melt-quenched amorphous titanium tellurium tantalum niobium oxide (Te/(Ti+Te+Ta+Nb) = 0.29, Ta/(Ti+Te+Ta+Nb) = 0.16, Nb/(Ti+Te+Ta+Nb) = 0.06) by ML-r2SCAN with HSE06's shift (remark: a learned potential made the glass; this method failed a lab check) -> predicted Tauc gap 3.82 eV
melt-quenched amorphous Ge-Nb-Se (26 at.% Nb and 23 at.% Se, balance Ge) by ML-r2SCAN with HSE06's shift (remark: a learned potential made the glass; this method failed a lab check) -> predicted Tauc gap 1.44 eV
melt-quenched amorphous Se-Ag-S-Au (23 at.% Ag, 20 at.% S and 6 at.% Au, balance Se) by ML-r2SCAN with HSE06's shift (remark: a learned potential made the glass; this method failed a lab check) -> predicted Tauc gap 0.75 eV
amorphous Sn93Mo7 oxide by ML-r2SCAN with HSE06's shift (remark: a learned potential made the glass; this method failed a lab check) -> predicted Tauc gap 2.54 eV